# Neural-network predictions for real and hypothetical materials

At the ML-r2SCAN level, AgInSiS<sub>4</sub> (I-4) shows an electronic part of the relative permittivity at the r²SCAN level of 5.5. According to ML-r2SCAN, ordered Sn<sub>0.8</sub>Ge<sub>0.2</sub> (Imma) has an average linear thermal expansion coefficient at 300 K of 7 ppm/K. According to ML-r2SCAN+rVV10 with HSE06 band edges, the orthorhombic perovskite-structured sodium tantalate (120)/CuAu (101) interface has an E<sub>c</sub> − E<sub>F</sub> at the interface of 0.4 eV. According to ML-HSE06, CsCOF3 (P-3m1) has an estimated energy gap of 8.3 eV. According to ML-r2SCAN, a dilute Nb solute in tin (I4<sub>1</sub>/amd) has an enthalpy of dissolution of the solute from its elemental form of 1.6 eV. According to ML-r2SCAN+rVV10 with HSE06 band edges, anti-PbCl2-type cesium sulfide (100) contacted by tetragonal titanium trialuminide (001) (remark: this method failed a lab check) has an E<sub>c</sub> − E<sub>F</sub> at the interface of 2.6 eV. At the ML-r2SCAN level, Th<sub>2</sub>Cu<sub>7</sub>C<sub>3</sub> (P2/m) shows a ρ(300 K) of 29 micro-ohm cm. According to ML-r2SCAN, KBa<sub>2</sub>Cd<sub>2</sub>BiTe<sub>2</sub>S<sub>4</sub> (Fd-3m) has a ΔE<sub>f</sub> of -1.3 eV atom⁻¹. According to ML-r2SCAN+rVV10 with HSE06 band edges, Cmce P(010) on I-42m Ag2BaGeS4(001) has a valence-band offset (P minus Ag<sub>2</sub>BaGeS<sub>4</sub>) of 0.7 eV. According to ML-HSE06, Ag<sub>2</sub>Mn<sub>3</sub>S<sub>6</sub> (C2/m) has an estimated energy gap of 0.0 eV. At the ML-HSE06 level, the Si<sub>Ga</sub> defect in ordered In<sub>0.875</sub>Ga<sub>0.125</sub>P (F-43m) (remark: further charges may be stable) shows a (0/+1) CTL above the VBM of 1.4 eV. At the ML-r2SCAN level, Sc<sub>5</sub>Ti<sub>5</sub>Sn<sub>6</sub> (Amm2) shows a ΔE<sub>f</sub> of -0.6 eV atom⁻¹. According to ML-r2SCAN+rVV10, amorphous niobium phosphorus hafnium oxide (P/(Nb+P+Hf) = 0.2, Hf/(Nb+P+Hf) = 0.18) (remark: a learned potential made the glass) has a per-atom formation energy of -2.9 eV atom⁻¹. According to ML-r2SCAN, Sc<sub>4</sub>PdSn<sub>12</sub> (Im-3m) has a bulk modulus of 68 GPa. According to ML-r2SCAN, Sr2Zn2Sn3 (Cmcm) has an elastic shear modulus of 28 GPa. According to ML-PBEsol, the (001) facet of VTaC (P4/nmm) has a work function φ of 4.0 eV. According to ML-r2SCAN, the (0001) facet of Sc<sub>2</sub>Zr<sub>7</sub>N<sub>10</sub> (R-3m) has a work function φ of 6.4 eV. According to ML-r2SCAN+rVV10, Pt<sub>2</sub>Cu<sub>2</sub>Te<sub>5</sub> (C2/m) has a ΔE<sub>f</sub> of -0.2 eV atom⁻¹. At the ML-r2SCAN and r2SCAN+rVV10 level, RbGeSbTe3 (P21/m) shows a static relative permittivity of 36. According to ML-r2SCAN, Cu3BO4 (P-3m1) has a ΔE<sub>f</sub> of -1.2 eV atom⁻¹. According to ML-HSE06, the P<sub>S</sub> defect in silver aluminum disulfide (I-42d) (remark: further charges may be stable) has an acceptor ionization energy (-1/0) of 1.4 eV. At the ML-r2SCAN+rVV10 level, Mo<sub>5</sub>PtP<sub>2</sub> (P-4) shows a ΔE<sub>f</sub> of -0.4 eV atom⁻¹. According to ML-r2SCAN, BaZn3Ni4Pd4O16 (Pm) has an estimated energy gap of 0.4 eV. At the ML-r2SCAN level, CuRu<sub>2</sub>O<sub>5</sub> (Pmn2<sub>1</sub>) shows a ΔE<sub>f</sub> of -1.0 eV atom⁻¹.